The following values are all machine-learning estimates of the named functional's results, rather than calculations or measurements. Some random noise has been added.

Result for Sc at an interstitial site at the boundary between silicon(100) and a film of HfZn$_{2}$ (relaxed from COD 7221109) (remark: an idealized interface), ML-estimated r²SCAN level, dopant segregation energy (best interface site relative to the semiconductor interior, negative if the interface is preferred): about -2.5 eV.
For the lead(001)-on-ruthenium monosilicide (110) interface carrying H at an areal density of 10.5 nm^-2 (remark: this method has passed no lab check, and failed one on pairs that react), we find the ML-estimated r2SCAN+rVV10 relaxed interfacial work of separation to be 0.66 J m-2.
In ML-estimated HSE06, the attachment energy (one extra neutral interstitial joining a neutral cluster, positive if bound) associated with a complex of one vacancy and two Zn on adjoining lattice sites in diamond-cubic Ge (Fd$\bar{3}$m) after capturing a single Au interstitial is 4.1 eV.
We consider a film of indium(101) on Mo-ended dimolybdenum boride (001) with 1/2 ML of Cr at the interface (remark: this method has passed no lab check, and failed one on pairs that react), for which the ML-estimated r2SCAN+rVV10 relaxed work of separation (impurity left on the energetically preferred surface) is about 3.0 J m-2.
Going by ML-estimated HSE06, the binding energy (positive if they attract) (between neutral defects) for the O_i-Cd_Ge associate in zinc blende SiGe (F-43m, modeled as an ordered alloy) should be 0.81 eV.
